Neural-network predictions for known or invented materials (not simulated directly)

CsCuZnHfS4 (Ama2) by ML-r2SCAN+rVV10 => mh* 2.19 m₀
Cd4ZnSe5 (I-4) by ML-r²SCAN => mh* 0.74 m₀
CrTiF6 (P-1) by ML-r2SCAN+U => mh* 8.3 m₀
Ba3Sr3Sc4U2As12 (C2/m) by ML-r²SCAN => mh* 1.32 m₀
Rb4TlGeSe5 (P21) by ML-r2SCAN+rVV10 => mh* 5.1 m₀
C4H16Br4CuN6 (C2/c) by ML-r2SCAN+rVV10 => mh* 6.7 m₀
Ga12H18O2S (P-1) by ML-r2SCAN+rVV10 => mh* 3.3 m₀
BaZnSnSe4 (I-4) by ML-r2SCAN+rVV10 => mh* 0.99 m₀
CsRb3Cl4 (Pmmn) by ML-r2SCAN+rVV10 => mh* 3.4 m₀
Si6O7Br10 (P21/m) by ML-r2SCAN+rVV10 => mh* 6.0 m₀
HfV6O11 (Cc) by ML-r2SCAN+U => mh* 10.5 m₀
CsRbP3 (Fmmm) by ML-r2SCAN+rVV10 => mh* 0.76 m₀
LiCaMnV2(PO4)3 (Cc) by ML-r2SCAN+U => mh* 21.2 m₀
GdHBrF (R-3m) by ML-r2SCAN+rVV10 => mh* 2.06 m₀
K5SrBr3Cl4 (P-1) by ML-HSE06 with spin-orbit coupling where it matters, averaged at 300 K, over all directions => average hole effective mass (HSE06) 5.6 m₀
CsDyMo2O8 (P-1) by ML-r²SCAN => mh* 7.0 m₀